- BaSrMg2Cl8 (P-1): ML-r²SCAN+D4 enthalpy of formation -2.5 eV per atom
- MgMn6O12 (P2/m): ML-HSE06 enthalpy of formation -1.9 eV per atom
- Hg2As6Se3S16 (P6_3, hexagonal): ML-r²SCAN+rVV10 enthalpy of formation -0.1 eV per atom
- EuPdCd (Pnma, orthorhombic): ML-r2SCAN enthalpy of formation -0.7 eV per atom